- tetragonal Ni4Ta3W2 [P4/mmm, no. 123]: ML-r2SCAN meta-GGA enthalpy of formation -0.16 eV atom⁻¹
- 1L WSi2N4 supported on Rh (110): ML-r²SCAN+rVV10 rigid work of separation 0.83 J m-2
- orthorhombic Li4O5Sc2 [Pbam, no. 55]: ML-r2SCAN meta-GGA enthalpy of formation -2.86 eV atom⁻¹
- orthorhombic AlBaMg2Pt [Cmcm, no. 63]: ML-r2SCAN meta-GGA bulk resistivity at room temperature 30.8 μΩ-cm
- trigonal Mo2NbSe6Te2Ti3 [P3m1, no. 156]: ML-HSE06 hybrid DFT estimated E_gap 0.00 eV
- monoclinic Cl32In16Mn7Zn [Cm, no. 8], at 300 K: ML-r²SCAN+U+rVV10 phonon thermal conductivity of the isotopically pure crystal 0.36 W/(m K)
- non-crystalline Ti0.48Ge0.4Zn0.09Mg0.03O1.88: ML-r²SCAN+rVV10 (remark: a learned potential made the glass) E_form -2.51 eV atom⁻¹
- cubic P6Pd20Y3 [Fm-3m, no. 225]: ML-r2SCAN meta-GGA bulk resistivity at room temperature 73 μΩ-cm
- DyCr2O4I [P4/mmm], I on O's site, in the growth that favours it most: ML-r²SCAN with HSE06 band edges (remark: further charges may be stable) formation energy (EF = Eg/2) 4.94 eV
- Nd2NI3 [No. 2], Nd–I exchange defect, charge: 0: ML-r2SCAN meta-GGA antisite pair formation energy (nearby sites) 5.81 eV
- cubic CuMgYZn [F-43m, no. 216]: ML-r2SCAN meta-GGA plasma energy 5.26 eV
- cubic BeS [F-43m, no. 216], lithium replacing beryllium (LiBe): ML-HSE06 hybrid DFT (remark: further charges may be stable) acceptor level (0/−) above Ev 0.47 eV
- orthorhombic MgSn8 [Cmcm, no. 63], (001) surface: ML-r2SCAN meta-GGA workfunction 4.18 eV
- triclinic Mg2O7V2, hydrogen in an interstitial position (H_i), in the growth that favours it most: ML-r²SCAN with HSE06 band edges (remark: further charges may be stable) formation energy (EF = Eg/2) -0.21 eV
- non-crystalline Sn0.59Ga0.21In0.14Zn0.06O1.76: ML-r²SCAN+rVV10 (remark: a learned potential made the glass) Young's modulus of elasticity 125 GPa
- triclinic F6In2Mn [P-1, no. 2]: ML-r2SCAN meta-GGA enthalpy of formation -2.66 eV atom⁻¹
- Cmce Bi2TeO6(010) on F-43m ZnSe(110): ML-r²SCAN+rVV10 with HSE06 band edges VBO (Bi2TeO6 relative to ZnSe) -1.68 eV
- rhombohedral Ag3B6BaNaO12 [R-3, no. 148]: ML-r2SCAN meta-GGA electron effective mass m* 0.67 mₑ
- CaScIrO6 [P-31c]: ML-r2SCAN meta-GGA enthalpy of formation -2.08 eV atom⁻¹
- I4/m XeIF7 (001)/Ia-3 AgSbF6 (100) interface: ML-r²SCAN+rVV10 (remark: this method failed a lab check) work of separation W_sep 0.18 J m-2
- orthorhombic CaMg5Pd6 [Amm2, no. 38], (001) surface: ML-r2SCAN meta-GGA workfunction 3.23 eV
- Fm-3m NaF (100) on top of P42/mnm SnO2 (100): ML-r²SCAN+rVV10 with HSE06 band edges VBO (NaF relative to SnO2) -1.42 eV
- CsCuU2V2O12 [P21/c]: ML-r²SCANh estimated E_gap 2.13 eV
- monoclinic Cd3Mg4O28Ra9Zn12 [C2/c, no. 15]: ML-HSE06 with spin-orbit coupling where it matters, over all directions electron effective mass m* 0.34 mₑ
- TiNi3Zn2 [P-3m1]: ML-r2SCAN meta-GGA plasma energy 3.59 eV
- full-Heusler Co2CrGe: ML-r2SCAN meta-GGA mean linear CTE at 300 K 9.9 10⁻⁶/K
- KRbLaTaO5 [P4/nmm], (001) surface: ML-r2SCAN meta-GGA valence band maximum below the vacuum level 3.97 eV
- monoclinic LaO3Sb [P21/m, no. 11]: ML-r²SCAN and r²SCAN+rVV10 static k value 23.0
- trigonal Ce2CuGa3 [P3m1, no. 156]: ML-r2SCAN meta-GGA plasma energy 1.27 eV
- Sr10Zr6Al2In3Sb9Pd20 [P-4m2]: ML-r2SCAN meta-GGA shear modulus 33.8 GPa
- AlAs1−xSbx (x = 0.125)/Al0.625Ga0.375As0.8125P0.1875 heterojunction grown on GaAs(001): ML-HSE06 + SOC (remark: this method failed a lab check) CBO (Al0.625Ga0.375As0.8125P0.1875 relative to AlAs0.875Sb0.125) 0.16 eV
- orthorhombic Ho2O6W [P212121, no. 19], neutral oxygen vacancy (VO), O-rich: ML-r2SCAN meta-GGA ΔEf 5.84 eV